Predictions of a model fitted to DFT for real and hypothetical materials

ML-DFT (r2SCAN) run on Mg5In2Sn (I4/mmm) finished: plasma frequency = 7.35 eV
ML-r2SCAN+D4 run on Bi2SeS2 (R-3m), (0001) surface finished: surface energy = 0.10 J/m2
ML-r2SCAN+rVV10 with HSE06 band edges run on Sb(0001)/β-gallia-type Al2O3(100) interface finished: electron barrier = 3.10 eV
ML-r2SCAN+rVV10 run on TaCoTe4 (2L) (remark: this method failed a lab check) finished: work of separation = 0.357 J/m²